## Mg4Te3Se (space group Pmm2)
ML-r2SCAN+rVV10 and r2SCAN results
maximum thickness-mode electromechanical coupling coefficient k_t²: 0.9 %

## Be (0001)/Ti-terminated PbTiO$_{3}$ (100) (tetragonal perovskite structure) stack
ML-r2SCAN+rVV10 results
film–substrate separation: 2.1 Å

## Mg2Pt3Cu2 (space group C2/m)
ML-DFT-r2SCAN results
modulus of elasticity: 130 GPa

## RbTaB2O6 (space group Pmn21)
ML-DFT-r2SCAN results
largest energy harvesting figure of merit e$_{31}$,f²/ε: 3.9 GPa

## K$_{2}$Zn$_{2}$Ge$_{2}$O$_{7}$ (space group Ama2)
ML-DFT-r2SCAN results
ω$_{LO}$,max: 856 1/cm

## Zr3Pd4Bi4 (space group I-42m)
ML-DFT-r2SCAN results
vibrational free energy at 600 K: -194 meV atom⁻¹

## Zn$_{3}$(NiF$_{6}$)I$_{2}$ (space group C2/m)
ML-DFT-HSE06 results
estimated E$_{g}$^dir (with SOC): 3.5 eV

## P63/mmc InGaO3(11-20) on Immm Sr2PdO3(001)
ML-r2SCAN+rVV10 with HSE06 band edges results
conduction band offset ΔE$_{c}$ (positive if lower in Sr$_{2}$PdO$_{3}$): -0.1 eV